Machine-learning estimates, not calculations

## Bi (01-15)/MgTe (10-10) interface
ML-estimated r2SCAN+rVV10 results
remark: this method failed a lab check: work of separation
interfacial work of separation: 0.43 J/m²

## Pnma NiGe(001) on Cmcm YSi(001)
ML-estimated r2SCAN+rVV10 results
interfacial work of separation: 2.23 J/m²

## Rb2Te (110)/RbTbSe2 (10-14) interface
ML-estimated r2SCAN+rVV10 results
interfacial work of separation: 0.32 J/m²

## Mg (0001)/InAs (100) interface
ML-estimated r2SCAN+rVV10 results
remark: this method failed a lab check: work of separation
interfacial work of separation: 1.4 J/m²

## TaB2 (0001)/AlGaN2 (010) [wurtzite (10-10)] interface
ML-estimated r2SCAN+rVV10 results
remark: this method failed a lab check: work of separation
interfacial work of separation: 3.89 J/m²

## Ti3SiC2 (0001)/Hf (0001) interface
ML-estimated r2SCAN+rVV10 results
interfacial work of separation: 5.21 J/m²

## BaS (100)/BaMg2P2 (0001) interface
ML-estimated r2SCAN+rVV10 results
interfacial work of separation: 0.59 J/m²

## Zn (0001)/TiAl-terminated antiperovskite-type Ti3AlN (001)
ML-estimated r2SCAN+rVV10 results
remark: this method has passed no lab check, and failed one on pairs that react
interfacial work of separation: 2.1 J/m²

## Fm-3m LaSe(100) on Fm-3m Rb2PtCl6(100)
ML-estimated r2SCAN+rVV10 results
remark: this method failed a lab check: work of separation
interfacial work of separation: 0.44 J/m²

## 1T'-MoTe2 (001)/Mo (100) interface
ML-estimated r2SCAN+rVV10 results
interfacial work of separation: 2.17 J/m²

## Cmcm TiSi2(010) on Fm-3m Ag(111)
ML-estimated r2SCAN+rVV10 results
interfacial work of separation: 2.31 J/m²

## Rh2P (110)/TbTe (100) interface
ML-estimated r2SCAN+rVV10 results
interfacial work of separation: 1.91 J/m²

## Pm-3m HoRh(111) on I4/mcm TlInTe2(100)
ML-estimated r2SCAN+rVV10 results
remark: this method failed a lab check: work of separation
interfacial work of separation: 1.9 J/m²

## As2Se3 (010)/CsH (110) interface
ML-estimated r2SCAN+rVV10 results
interfacial work of separation: 0.44 J/m²

## LaSe (100)/Fe (110) interface
ML-estimated r2SCAN+rVV10 results
interfacial work of separation: 1.68 J/m²

## V3Sn (110)/Ga (111) interface
ML-estimated r2SCAN+rVV10 results
interfacial work of separation: 4.6 J/m²

## P4/mmm MnPt(110) on P63/mmc Er(10-10)
ML-estimated r2SCAN+rVV10 results
interfacial work of separation: 3.48 J/m²

## MoC (11-20)/V (110) interface
ML-estimated r2SCAN+rVV10 results
interfacial work of separation: 5.8 J/m²

## Cmcm La3TaO7(110) on Pmn21 Ag3PS4(010)
ML-estimated r2SCAN+rVV10 results
interfacial work of separation: 0.95 J/m²

## Im-3m Fe(110) on Pa-3 PdAs2(100)
ML-estimated r2SCAN+rVV10 results
interfacial work of separation: 2.79 J/m²

## Sr3P4 (100)/CdCN2 (01-12) interface
ML-estimated r2SCAN+rVV10 results
interfacial work of separation: 0.74 J/m²

## RuO2 (110)/ZrRh3 (100) interface
ML-estimated r2SCAN+rVV10 results
interfacial work of separation: 3.53 J/m²

## YPd3 (111)/Ba2TiSi2O8 (100) interface
ML-estimated r2SCAN+rVV10 results
remark: this method failed a lab check: work of separation
interfacial work of separation: 1.12 J/m²

## Fm-3m TiC(100) on I4/mcm Ni2B(211)
ML-estimated r2SCAN+rVV10 results
interfacial work of separation: 3.14 J/m²

## PdCoO2 (01-15)/YPd3 (100) interface
ML-estimated r2SCAN+rVV10 results
interfacial work of separation: 3.02 J/m²

## Cu3Al (100)/ScVO4 (101) interface
ML-estimated r2SCAN+rVV10 results
remark: this method failed a lab check: work of separation
interfacial work of separation: 0.81 J/m²

## Ti2GaC (0001)/SrTl (111) interface
ML-estimated r2SCAN+rVV10 results
interfacial work of separation: 2.39 J/m²

## I4/mmm In(001) on Pm-3n V3Si(100)
ML-estimated r2SCAN+rVV10 results
interfacial work of separation: 2.42 J/m²

## SrF2 (111)/Cs2PtCl6 (111) interface
ML-estimated r2SCAN+rVV10 results
interfacial work of separation: 0.29 J/m²

## monoclinic MoO2 (10-1)/BaAg2 (011) interface
ML-estimated r2SCAN+rVV10 results
interfacial work of separation: 1.41 J/m²

## TiN(001) on W5Si3(101) (W5Si3 structure)
ML-estimated r2SCAN+rVV10 results
remark: this method has passed no lab check, and failed one on pairs that react
interfacial work of separation: 2.85 J/m²

## TaSi2 (0001)/BaSiF6 (11-20) interface
ML-estimated r2SCAN+rVV10 results
remark: this method failed a lab check: work of separation
interfacial work of separation: 0.64 J/m²